Q: What does ML-r²SCAN give for BaH₈Ni₂Os [P2₁/c, monoclinic]?
A: The reflectance below the gap is 0.219.

Q: What does ML-r²SCAN give for F₈K₆Sr [R-3, rhombohedral]?
A: The reflectance below the gap is 0.0288.

Q: What does ML-HSE give for S₂₁Sb₈ [Cmmm, orthorhombic]?
A: The reflectance below the gap is 0.207.

Task: estimate the ML-HSE result for FeNi₂O₃ [C2/c, monoclinic].
Answer: reflectance below the gap 0.157